Learned estimates of DFT results for real and hypothetical materials (not simulated directly).

| compound | theory | unrelaxed work of separation W_sep [J/m²] |
|---|---|---|
| 1L PdS2/Bi (01-12) interface | ML-r2SCAN+rVV10 | 0.37 |
| monolayer PdSe2 on HfN(100) | ML-r2SCAN+rVV10 | 3.71 |
| monolayer MoSi2N4 on Nb2CS2 | ML-r2SCAN+rVV10 | 0.33 |
| 1L phosphorene/1T-TaS2 interface | ML-r2SCAN+rVV10 | 0.31 |
| monolayer antimonene on Ir(100) | ML-r2SCAN+rVV10 | 2.55 |
| 1L MoTe2/Nb (100) interface | ML-r2SCAN+rVV10 | 1.92 |
| 1L WSSe (S side down)/Au (100) interface | ML-r2SCAN+rVV10 | 0.69 |
| 1L h-BN/V (100) interface | ML-r2SCAN+rVV10 | 1.88 |
| 1L WSe2/AuIn2 (111) interface | ML-r2SCAN+rVV10 | 0.39 |
| 1L WSSe (Se side down)/Zn (10-10) interface | ML-r2SCAN+rVV10 | 0.40 |
| 1L PtS2/NbS2 interface | ML-r2SCAN+rVV10 | 0.29 |
| 1L HfS2/NbSe2 interface | ML-r2SCAN+rVV10 | 0.26 |